Estimated by a model fitted to DFT

| Crystal | Space group | Case | Functional | Result |
|---|---|---|---|---|
| InGaZnO₄ | P2/m | (V_{Ga}–P_{Ga}) defect complex, ordered alloy | ML-estimated HSE06 hybrid DFT | E_bind (P_{Ga}•• + V_{Ga}′′′ -> (P_{Ga}-V_{Ga})′, energy released on pairing) 2.5 eV |
| diamond-cubic Ge | Fd-3m | Bi on Ge's site next to a vacancy of Ge | surrogate HSE06 hybrid DFT | E_bind (neutral pair from neutral constituents, energy released on pairing) 1.91 eV |
| cubic In₂O₃ | - | (Cuᵢ–Ti_{In}) defect complex | ML-HSE06 hybrid DFT | E_bind (Ti_{In}• + Cuᵢ•• -> (Ti_{In}-Cuᵢ)•••, energy released on pairing) -0.48 eV |
| baddeleyite-type HfO₂ | - | (Kᵢ–Cd_{Hf}) defect complex | ML-predicted HSE06 hybrid DFT | E_bind (Cd_{Hf}× + Kᵢ• -> (Cd_{Hf}-Kᵢ)•, energy released on pairing) 0.54 eV |
| diamond cubic Si | Fd-3m | interstitial Li next to interstitial vanadium (V, which isn't a vacancy) | ML-predicted HSE06 hybrid DFT | E_bind (Liᵢ• + vanadiumᵢ× -> (Liᵢ-vanadiumᵢ)•, energy released on pairing) 0.4 eV |
| zinc-blende GaAs | F4̄3m | (V_{Ga}–Fe_{Ga}) defect complex | surrogate HSE06 hybrid DFT | E_bind (Fe_{Ga}× + V_{Ga}× -> (Fe_{Ga}-V_{Ga})×, energy released on pairing) 0.26 eV |
| rutile TiO₂ | P4₂/mnm | (Niᵢ–V_{O}) defect complex | surrogate HSE06 hybrid DFT | E_bind (neutral pair from neutral constituents, energy released on pairing) 0.58 eV |
| sinoite (Si₂N₂O) | - | (Cuᵢ–V_{N}) defect complex | ML-HSE06 hybrid DFT | E_bind (V_{N}′ + Cuᵢ× -> (V_{N}-Cuᵢ)′, energy released on pairing) 3.09 eV |
| w-AlN | - | (P_{Al}–As_{Al}) defect complex | surrogate HSE06 hybrid DFT | E_bind (Fermi energy at mid-gap, energy released on pairing) -0.08 eV |
| ceria (CeO2) | #225 | defect pair of tungsten replacing cerium and iron replacing cerium | surrogate HSE06 hybrid DFT | E_bind (Fe_{Ce}× + W_{Ce}•• -> (Fe_{Ce}-W_{Ce})••, energy released on pairing) 0.43 eV |
| 2H-MoS2 | P63/mmc | Ba on Mo's site next to Ta on Mo's site | ML-predicted HSE06 hybrid DFT | E_bind (Ba_{Mo}′ + Ta_{Mo}′ -> (Ba_{Mo}-Ta_{Mo})′′, energy released on pairing) -0.19 eV |
| antiferrodistortive SrTiO₃ | - | (Ga_{Sr}–F_{O}) defect complex | estimated HSE06 hybrid DFT | E_bind (F_{O}• + Ga_{Sr}′ -> (F_{O}-Ga_{Sr})×, energy released on pairing) 0.1 eV |
| monoclinic ZrO₂ | P2₁/c | (Coᵢ–P_{Zr}) defect complex | ML-HSE06 hybrid DFT | E_bind (Fermi energy at the conduction band edge, energy released on pairing) 1.61 eV |
| ordered Hf₀.₅Zr₀.₅O₂ | Pc | (F_{O}–As_{Hf}) defect complex, ordered alloy | surrogate HSE06 hybrid DFT | E_bind (As_{Hf}• + F_{O}• -> (As_{Hf}-F_{O})••, energy released on pairing) 0.14 eV |
| ZB InP | - | (Mg_{In}–Cl_{P}) defect complex | surrogate HSE06 hybrid DFT | E_bind (Cl_{P}•• + Mg_{In}′ -> (Cl_{P}-Mg_{In})•, energy released on pairing) 1.02 eV |
| alpha-Al₂O₃ | R3̄c | (Fᵢ–Y_{Al}) defect complex | ML-HSE06 hybrid DFT | E_bind (Y_{Al}× + Fᵢ× -> (Y_{Al}-Fᵢ)×, energy released on pairing) 0.72 eV |